Predictions of a model fitted to DFT for possibly hypothetical materials (not calculations):

Calculations on Ba1 Co1 F2 Ge1 O3 (P63/m, #176) with ML-DFT (r2SCAN) yield a hole mass (in the ab plane) of 19.0 m_e.
Calculations on Ca2 Cr3 In1 Pt4 (Cm, #8) with ML-DFT (r2SCAN) yield a reflectance (633 nm) of 54.8 %.
With ML-r²SCAN shifted to the HSE06 gap, we obtain for O12 Rb2 Te3 Zr1 (R-3m, #166) a refractive index at 589 nm (across c) of 1.84.
With ML-DFT (r2SCAN), we obtain for Al5 La1 Zn7 (Imm2, #44) a permittivity at 633 nm (ε2) of 33.2.
Calculations on Mo2 V7 (C2/m, #12) with ML-DFT (r2SCAN) yield a cohesive energy of 4.94 eV/atom.
Calculations on HfMo2Cr (F-43m) with ML-DFT (r2SCAN) yield a magnetisation of 0.046 T.
With ML-r²SCAN+rVV10, we obtain for Cu1 Ge12 H9 I2 N3 S1 (Cc, #9) a distance to the next conduction band of its spin of 0.07 eV.
Calculations on Al8BC5 (R-3m) with ML-DFT (r2SCAN) yield an interband ε2 (1.5 eV) of 1.70.
With ML-r²SCAN+rVV10, we obtain for In1 Li1 S8 Te6 (I-42m, #121) a Poisson ratio of 0.329.
With ML-r²SCAN+rVV10, we obtain for ScAsS (I4/mmm) an absorption of a small sphere in water (700 to 1350 nm) of 4.82 μm²/μm³.
Calculations on Mn1 Ni3 O9 Sb2 (P-3m1, #164) (temperature: 300 K) with ML-r²SCAN+U yield a tunnelling percent of conductivity of 4.1.
With ML-DFT (r2SCAN), we obtain for Ca2 Ga4 Pt1 Sc3 (P-4m2, #115) (remark: probably metallic, and in good metals electrons carry most of the heat) a minimum lattice thermal conductivity of 0.680 W/(m K).
Calculations on Sr2SiRuO6 (P21/c) (at 300 K) with ML-r²SCAN+U yield a tunnelling percent of conductivity of 14.4.
With ML-DFT (r2SCAN), we obtain for Ir1 O1 V3 (Cmcm, #63) a log moment slope with log volume of 5.65.
Calculations on Ag2 Ga1 Se4 V1 (I-4m2, #119) with ML-r²SCAN+rVV10 shifted to the HSE06 gap yield a birefringence at 589 nm of 0.45.
With ML-DFT (r2SCAN), we obtain for La2CoMnSi2 (P-4m2) an elastic constant (C44) of 39.2 GPa.